ML estimates.

When Li2Ca2(CO3)3 [Amm2] is calculated with ML-HSE06 hybrid DFT, the estimated band-gap energy is 6.78 eV.
When Ag2Se2O7 [P-1] is calculated with ML-HSE06 hybrid DFT, the estimated band-gap energy is 2.63 eV.
When InTlBr4 [I41/a] is calculated with ML-HSE06 hybrid DFT, the estimated band-gap energy is 3.83 eV.
When NaCdAlP2 [P2/m] is calculated with ML-HSE06 hybrid DFT, the estimated band-gap energy is 1.83 eV.
When C6H6ClNO2S [Cc] is calculated with ML-HSE06 hybrid DFT, the estimated band-gap energy is 4.97 eV.
When InSbO3 [R3m] is calculated with ML-HSE06 hybrid DFT, the estimated band-gap energy is 4.05 eV.
When Zn5Se7 [Cm] is calculated with ML-HSE06 hybrid DFT, the estimated band-gap energy is 1.69 eV.
We ran ML-DD-RSH-CAM with spin-orbit coupling on ZrWO5 [C2/c] and found that its estimated band-gap energy is 5.62 eV.
When La8OsRuSe6 [P63/mmc] is calculated with ML-HSE06 hybrid DFT, the estimated band-gap energy is 0.00 eV.
We ran ML-HSE06 hybrid DFT on RbC4O3N2H4Br [P21/c] and found that its estimated band-gap energy is 4.31 eV.
We ran ML-HSE06 hybrid DFT on ordered Ba0.5Ca0.5BeBO3F [P-3c1] and found that its estimated band-gap energy is 7.64 eV.
We ran ML-HSE06 hybrid DFT on K13In6Bi3F40 [P4/m] and found that its estimated band-gap energy is 5.95 eV.
We ran ML-HSE06 hybrid DFT on Sr4Fe11ReO16 [P1] and found that its estimated band-gap energy is 1.52 eV.
We ran ML-HSE06 hybrid DFT on C16K12N8Zn [C2/c] and found that its estimated band-gap energy is 4.42 eV.
We ran ML-DD-RSH-CAM with spin-orbit coupling on CaZrAs2O8 [Fmm2] and found that its estimated band-gap energy is 7.34 eV.
When ReTeSeCl4 [I-4] is calculated with ML-HSE06 hybrid DFT, the estimated band-gap energy is 2.87 eV.
When GdPaZr4O12 [C2/m] is calculated with ML-HSE06 hybrid DFT, the estimated band-gap energy is 4.88 eV.
When Ba9Cd3SnSb3Se13 [R3] is calculated with ML-HSE06 hybrid DFT, the estimated band-gap energy is 1.15 eV.
When ZnGaAs3 [Pnn2] is calculated with ML-HSE06 hybrid DFT, the estimated band-gap energy is 1.29 eV.
When ZnBa3Np2O9 [Cm] is calculated with ML-HSE06 hybrid DFT, the estimated band-gap energy is 3.05 eV.
When CoWIr2 [Cm] is calculated with ML-HSE06 hybrid DFT, the estimated band-gap energy is 0.00 eV.
When ScInSnF6 [P3m1] is calculated with ML-HSE06 hybrid DFT, the estimated band-gap energy is 4.15 eV.
We ran ML-HSE06 hybrid DFT on Tl3B6H12Se4Br [P63mc] and found that its estimated band-gap energy is 4.20 eV.
We ran ML-HSE06 hybrid DFT on SrAsWO6 [P312] and found that its estimated band-gap energy is 1.61 eV.
When HfSeO4 [I41/amd] is calculated with ML-HSE06 hybrid DFT, the estimated band-gap energy is 5.25 eV.
We ran ML-HSE06 hybrid DFT on Mg2LaInO6 [P21/c] and found that its estimated band-gap energy is 3.77 eV.
We ran ML-HSE06 hybrid DFT on Ba2CaAg3Sb3 [Cmmm] and found that its estimated band-gap energy is 0.14 eV.
When CrTa2Se6 [C2/m] is calculated with ML-HSE06 hybrid DFT, the estimated band-gap energy is 0.00 eV.
We ran ML-HSE06 hybrid DFT on Sc2Th3N6 [R-3c] and found that its estimated band-gap energy is 2.45 eV.
When USeO6 [P21/c] is calculated with ML-HSE06 hybrid DFT, the estimated band-gap energy is 4.36 eV.
When SrNiSb [P213] is calculated with ML-HSE06 hybrid DFT, the estimated band-gap energy is 0.00 eV.
When C12H8N2NaO8As [P-1] is calculated with ML-HSE06 hybrid DFT, the estimated band-gap energy is 3.37 eV.